Estimated by a model fitted to DFT

cubic ScPd3(100)/cubic AuZn(110) junction | surrogate r2SCAN+rVV10 | ideal work of separation (W_sep) 3.01 J m⁻²